compound	symmetry	theory	longitudinal sound speed [km/s]
VGaPd8Rh2	Pm	ML-DFT-r2SCAN	4.94
CaSc4Ag5	P4/mmm	ML-DFT-r2SCAN	4.36
Ca5Al6Zn5AgSn2	I4/m	ML-DFT-r2SCAN	4.96
ScAg3Zn8	P-1	ML-DFT-r2SCAN	4.21
In4Co8GaSi3	R-3m	ML-DFT-r2SCAN	5.54
Ra2Mg17	Cm	ML-DFT-r2SCAN	4.74
PPd6Au	Fm-3m	ML-DFT-r2SCAN	4.33
SrBaW2O8	P212121	ML-DFT-r2SCAN	3.80
Ca8Y4Ag7Rh	F-43m	ML-DFT-r2SCAN	3.67
SrHfZrGeO2	R3	ML-DFT-r2SCAN	5.24
Ag5Y	Amm2	ML-DFT-r2SCAN	3.68
Ba2Pd2Ag	Immm	ML-DFT-r2SCAN	3.10
Ca5Y3Ag5Ge5Mo2	P-6m2	ML-DFT-r2SCAN	4.47
KSr2Au4	Immm	ML-DFT-r2SCAN	2.74
MgAl2As2Te	Cmc21	ML-DFT-r2SCAN	5.04
Sr2Mg2Bi3	C2/m	ML-r2SCAN+rVV10	3.29
Zr3Te	Cmcm	ML-DFT-r2SCAN	4.67
TiRuO4	Cmmm	ML-DFT-r2SCAN	8.35
HfAlMoZn	P4mm	ML-DFT-r2SCAN	4.89
Ca2Nb2O6(O2)	P-1	ML-DFT-r2SCAN	6.14
Zn3Ni	P63/mmc	ML-DFT-r2SCAN	4.74
Sm3RuO7	Amm2	ML-DFT-r2SCAN	5.47
Ge2ScZrO6	P21/c	ML-DFT-r2SCAN	6.06
α-Na2NpO4	-	ML-DFT-r2SCAN	4.31